Surrogate-model predictions

Task: estimate the surrogate r2SCAN+rVV10 result for ZrW$_{2}$ (110) [Fd-3m] deposited on ScGe$_{2}$ (010) [Cmcm].
Answer: work of separation W$_{sep}$ 4.23 J m-2

Q: What does surrogate r2SCAN+rVV10 give for BeO (11-20) [P6$_{3}$mc] deposited on BeO$_{2}$H$_{2}$ (001) [P2$_{1}$2$_{1}$2$_{1}$]?
A: The work of separation W$_{sep}$ is 1.7 J m-2.

Task: estimate the surrogate r2SCAN+rVV10 result for Ti$_{6}$Ge$_{5}$ (110) [Ibam] deposited on CuGaS$_{2}$ (103) [I-42d] (remark: this method failed a lab check: work of separation).
Answer: work of separation W$_{sep}$ 2.44 J m-2

Q: What does surrogate r2SCAN+rVV10 give for HgIn (10-14) [R-3m] deposited on AlB$_{2}$ (10-12) [P6/mmm]?
A: The work of separation W$_{sep}$ is 1.38 J m-2.

Q: What does surrogate r2SCAN+rVV10 give for ScGe (010) [Cmcm] deposited on Ca$_{3}$BN$_{3}$ (110) [P4/mmm] (remark: this method failed a lab check: work of separation)?
A: The work of separation W$_{sep}$ is 1.21 J m-2.

Task: estimate the surrogate r2SCAN+rVV10 result for P-4m2 InGaAs2(112) [zincblende (110)] on P-4m2 AlGaAs2(112) [zincblende (110)].
Answer: work of separation W$_{sep}$ 1.7 J m-2

Q: What does surrogate r2SCAN+rVV10 give for SnTe (110) [Fm-3m] deposited on ZnSnSb$_{2}$ (110) [I-42d]?
A: The work of separation W$_{sep}$ is 0.72 J m-2.

Task: estimate the surrogate r2SCAN+rVV10 result for TiGe$_{2}$ (111) [Fddd] deposited on YSi$_{2}$ (103) [I4$_{1}$/amd].
Answer: work of separation W$_{sep}$ 1.59 J m-2

Q: What does surrogate r2SCAN+rVV10 give for I4/m Nb4N5(001) on P6/mmm YB2(10-11)?
A: The work of separation W$_{sep}$ is 2.6 J m-2.

Task: estimate the surrogate r2SCAN+rVV10 result for Pm-3m Ni3Ge(100) on Pnma TiSi(110).
Answer: work of separation W$_{sep}$ 4.82 J m-2

Q: What does surrogate r2SCAN+rVV10 give for P63/mcm Hf5Ge3(10-11) on P-4m2 InGaP2(112) [zincblende (110)] (remark: this method failed a lab check: work of separation)?
A: The work of separation W$_{sep}$ is 2.2 J m-2.

Q: What does surrogate r2SCAN+rVV10 give for Pnma PtGe(001) on Cmcm DyCl3(010) (remark: this method failed a lab check: work of separation)?
A: The work of separation W$_{sep}$ is 0.41 J m-2.

Task: estimate the surrogate r2SCAN+rVV10 result for TaGe$_{2}$ (0001) [P6$_{2}$22] deposited on Ge$_{2}$ON$_{2}$ (100) [Cmc2$_{1}$] (remark: this method failed a lab check: work of separation).
Answer: work of separation W$_{sep}$ 2.8 J m-2

Q: What does surrogate r2SCAN+rVV10 give for FeNi (001) [P4/mmm] deposited on SrHfO$_{3}$ (010) [Pnma] (remark: this method failed a lab check: work of separation)?
A: The work of separation W$_{sep}$ is 2.19 J m-2.

Q: What does surrogate r2SCAN+rVV10 give for NiS (02-21) [R3m] deposited on CuBS$_{2}$ (110) [I-42d] (remark: this method failed a lab check: work of separation)?
A: The work of separation W$_{sep}$ is 1 J m-2.

Task: estimate the surrogate r2SCAN+rVV10 result for Ru(0001) on ZrO2(110) (polar orthorhombic hafnia structure) (remark: this method failed a lab check: a work of adhesion's change between two substrates).
Answer: work of separation W$_{sep}$ 1.97 J m-2

Q: What does surrogate r2SCAN+rVV10 give for Ir(111) on SiC(110) (zinc blende structure) (remark: this method failed its lab check)?
A: The work of separation W$_{sep}$ is 4.14 J m-2.

Q: What does surrogate r2SCAN+rVV10 give for Cmmm Nb5B6(010) on P6/mmm Li3N(10-10) (remark: this method failed a lab check: work of separation)?
A: The work of separation W$_{sep}$ is 2.39 J m-2.

Q: What does surrogate r2SCAN+rVV10 give for Cr (110) on W$_{5}$Si$_{3}$ (101) (remark: this method has passed no lab check, and failed one on pairs that react)?
A: The work of separation W$_{sep}$ is 3.96 J m-2.

Q: What does surrogate r2SCAN+rVV10 give for Pnma Ru4Si3(001) on Fm-3m Ir(110)?
A: The work of separation W$_{sep}$ is 5.96 J m-2.

Q: What does surrogate r2SCAN+rVV10 give for Cmcm AgCuS(100) on Pmn21 Cu2CdSiSe4(010)?
A: The work of separation W$_{sep}$ is 0.46 J m-2.

Q: What does surrogate r2SCAN+rVV10 give for Pd (100) [Fm-3m] deposited on KPrO$_{2}$ (10-14) [R-3m] (remark: this method failed a lab check: work of separation)?
A: The work of separation W$_{sep}$ is 1.2 J m-2.

Q: What does surrogate r2SCAN+rVV10 give for HgCdTe$_{2}$ (100) [P-4m2] [zincblende (110)] deposited on Ca$_{3}$WO$_{6}$ (010) [P2$_{1}$/c]?
A: The work of separation W$_{sep}$ is 0.48 J m-2.

Q: What does surrogate r2SCAN+rVV10 give for ThN (100) [Fm-3m] deposited on Al (110) [Fm-3m]?
A: The work of separation W$_{sep}$ is 1.82 J m-2.